Machine-learning estimates, not calculations

Compound & Symmetry & Case & Functional & Result \\
\hline
α-quartz SiO$_2$ & No. 154 & nitrogen at an interstitial site neighboring silicon-site hafnium & estimated DFT-HSE06 & binding energy E$_b$ for $\mathrm{Hf_{Si}}^{×}$ + $\mathrm{N_{i}}^{••}$ ⇌ ($\mathrm{Hf_{Si}}$-$\mathrm{N_{i}}$)$^{••}$ (positive if bound) 0.53 eV \\
baddeleyite (ZrO$_2$) & - & zirconium-site tungsten neighboring oxygen-site carbon & ML-estimated DFT-HSE06 & binding energy E$_b$ for $\mathrm{C_{O}}$′′ + $\mathrm{W_{Zr}}^{×}$ ⇌ ($\mathrm{C_{O}}$-$\mathrm{W_{Zr}}$)′′ (positive if bound) 0.54 eV \\
beta-Si$_3$N$_4$ & - & silicon-site niobium neighboring silicon-site arsenic & estimated DFT-HSE06 & binding energy E$_b$ for p-type limit, E$_F$ = E$_v$ (positive if bound) -0.45 eV \\
m-HfO$_2$ & - & fluorine at an interstitial site neighboring oxygen-site silicon & estimated DFT-HSE06 & binding energy E$_b$ for $\mathrm{Si_{O}}^{••}$ + $\mathrm{F_{i}}$′ ⇌ ($\mathrm{Si_{O}}$-$\mathrm{F_{i}}$)$^{•}$ (positive if bound) 2.27 eV \\
4H-SiC & P63mc & Pd on Si's site next to interstitial Co & surrogate DFT-HSE06 & binding energy E$_b$ for neutral defects (positive if bound) 2.8 eV \\
diamond cubic Si & Fd-3m & As on Si's site next to interstitial Cr & ML-estimated DFT-HSE06 & binding energy E$_b$ for E$_F$ = E$_v$ + E$_g$/2 (positive if bound) -0.41 eV \\
Ge & - & substitutional zinc neighboring substitutional carbon & estimated DFT-HSE06 & binding energy E$_b$ for neutral defects (positive if bound) 0.4 eV \\
HfZrO4 & Pc & Cd on Zr's site next to Ga on Zr's site, an ordered alloy & ML-estimated DFT-HSE06 & binding energy E$_b$ for $\mathrm{Cd_{Zr}}$′′ + $\mathrm{Ga_{Zr}}$′ ⇌ ($\mathrm{Cd_{Zr}}$-$\mathrm{Ga_{Zr}}$)′′′ (positive if bound) -0.09 eV \\
AlN & - & aluminum-site tin neighboring nitrogen-site silicon & ML-estimated DFT-HSE06 & binding energy E$_b$ for E$_F$ = E$_v$ + E$_g$/2 (positive if bound) 1.54 eV \\
beta-Ga$_2$O$_3$ & - & oxygen antisite on the gallium site neighboring gallium-site lithium & ML-estimated DFT-HSE06 & binding energy E$_b$ for $\mathrm{Li_{Ga}}$′′ + $\mathrm{O_{Ga}}$′ ⇌ ($\mathrm{Li_{Ga}}$-$\mathrm{O_{Ga}}$)′′′ (positive if bound) 0.07 eV \\
rutile GeO$_2$ & No. 136 & manganese at an interstitial site neighboring germanium-site tantalum & ML-DFT-HSE06 & binding energy E$_b$ for $\mathrm{Ta_{Ge}}^{•}$ + $\mathrm{Mn_{i}}^{•}$ ⇌ ($\mathrm{Ta_{Ge}}$-$\mathrm{Mn_{i}}$)$^{••}$ (positive if bound) -0.07 eV \\
α-Al$_2$O$_3$ & - & aluminum-site tin neighboring aluminum-site carbon & estimated DFT-HSE06 & binding energy E$_b$ for $\mathrm{C_{Al}}^{×}$ + $\mathrm{Sn_{Al}}^{•}$ ⇌ ($\mathrm{C_{Al}}$-$\mathrm{Sn_{Al}}$)$^{•}$ (positive if bound) 0.74 eV \\